Compound, Space group, Case, Functional, Result
orthorhombic BaMgF4(010)/cubic SrS(100), -, -, ML-r²SCAN+rVV10, interface dipole Δ 0.0 eV
YGa(AsO4)2, Cc, -, ML-r²SCAN+U and HSE06, highest polar LO phonon frequency 979 cm-1
CsMo2O2(VO4)(V2O7), P2/c, -, ML-r²SCAN+U, largest sphere-integrated spin magnetisation 0.6 μB
IOF3, P212121, -, ML-r²SCAN+rVV10, ΔE(VB1–VB2) 0.00 eV
V2Ti3, I4/mmm, -, ML-r²SCAN, bulk modulus of elasticity 108 GPa
RaMg2V2O8, I41/acd, at 300 K, ML-r²SCAN, κ_L 2.6 W/(m·K)
Ba3In4SiPd6Au3, Pmmm, -, ML-r²SCAN, ε_2 at 5 eV excluding the intraband (Drude) term 5.0
AgSi, P4/nmm, -, ML-r²SCAN, ε_2 at 0.5 eV excluding the intraband (Drude) term 17
Mg5Ag6, Pmc21, -, ML-r²SCAN, visible light transmittance of a 10 nm film 28 %
Sc30Ni3B9As16, Ibam, -, ML-r²SCAN, reflectivity for light of wavelength 650 nm 43 %
NaYSe2, R-3m, -, ML-r²SCAN+rVV10, estimated band-gap energy (incl. SOC) 2.1 eV
Nd9Te2As4, Ima2, -, ML-r²SCAN, C66 40 GPa
MgTa2S4, Pnnm, -, ML-r²SCAN, highest LO phonon frequency at Γ 413 cm-1
ScMgZn4, F-43m, -, ML-r²SCAN, average interband contribution to Im(ε) in the 800–2500 nm range 55
Y4Nb2Ge3C3, C2/c, -, ML-r²SCAN, mass density 6.1 g/cm3
Ca3Mg2Zn4O9, Imm2, -, ML-r²SCAN, highest electromechanical coupling k² in the thickness-shear mode 15 %
LaY4In5, P4/mmm, -, ML-r²SCAN, spectral width of the hyperbolic regime 0.00 eV
TaNb3Mo8, Immm, -, ML-r²SCAN, ε_2 at 5 eV excluding the intraband (Drude) term 20
Ti3AlCr3B16Se6, Immm, -, ML-r²SCAN, real permittivity ε′ at 633 nm 8
Ni4Au2In5, P2/m, -, ML-r²SCAN, Debye temperature θ_D 256 K
Ca2Ir4Bi3Ge, P-4m2, -, ML-r²SCAN, ε_2 at 633 nm 15
NaLa4CuO8, Cmmm, (221) surface, ML-r²SCAN, estimated surface gap 1.0 eV
SrFePb(PO4)3, R3c, -, ML-r²SCAN+U and HSE06, highest polar LO phonon frequency 1210 cm-1
"R-3c Ga2O3(0001) on I-42d CuGaS2(101), fit 2", -, -, ML-r²SCAN+rVV10, interface dipole Δ -0.4 eV